# Output of a DFT surrogate for possibly hypothetical materials (not simulated directly)

Calculations on a dilute Ir solute in W (space group Im-3m) with ML-r2SCAN yield a solution enthalpy referenced to the pure solute element of 0.73 eV.
With ML-r2SCAN, we obtain for amorphous ZnSnInGaOx (Zn:Sn:In:Ga = 70:14:9:7) (remark: a learned potential made the glass) an ε(0) of 13.7.
With ML-r2SCAN+rVV10 with HSE06 band edges, we obtain for Cr(110) on a baryte-structured BaSO4(001) substrate an n-SBH of 3.25 eV.
Calculations on a largely disordered PtZr electrode on a-Al2O3, interfacial oxygen 4.5 nm⁻² with ML-r2SCAN (remark: a learned potential made the glass; this method failed a lab check) yield a WF_eff of 3.96 eV.
With an ML model of the study of a defect (r2SCAN+rVV10, against HSE06's band edges), we obtain for an interstitial magnesium atom in SnO (space group Pca21) (remark: further charges may be stable) a defect formation energy at mid-gap under the most favorable growth conditions of 3.35 eV.
Calculations on the Al0.0625Ga0.9375As0.4375P0.5625/Al0.5625Ga0.4375As heterojunction, coherently strained to (001)-oriented GaSb with ML-HSE06 with spin–orbit coupling (remark: this method failed a lab check) yield a ΔE_v (Al0.0625Ga0.9375As0.4375P0.5625 relative to Al0.5625Ga0.4375As) of 0.18 eV.
Calculations on La2Si (space group I4/mcm) with ML-r2SCAN yield a bulk elastic modulus of 47.9 GPa.
Calculations on the β-AlInO3/β-Al0.5In0.25Ga1.25O3 heterojunction, coherently strained to (−201)-oriented β-Al1.25Ga0.75O3 with an ML model of a dielectric-dependent hybrid with spin–orbit coupling (remark: this method failed a lab check) yield a ΔE_c (β-Al0.5In0.25Ga1.25O3 relative to β-AlInO3) of 0.06 eV.
Calculations on ZnAgP (space group P4/nmm) with ML-r2SCAN yield a bare plasma frequency ω_pl of 1.72 eV.
With ML-PBEsol, we obtain for a (10-14)-oriented surface of Hf2Ti5B4N4 (space group R-3m) a surface energy per unit area of 2.73 J/m^2.
Calculations on cubic CdF2(111) on orthorhombic SrZnO2(101) with ML-r2SCAN+rVV10 with HSE06 band edges yield a ΔE_v (CdF2 relative to SrZnO2) of -3.29 eV.
Calculations on Pt5AlPd (space group P4/mmm) with ML-HSE06 yield a predicted energy band gap of 0.00 eV.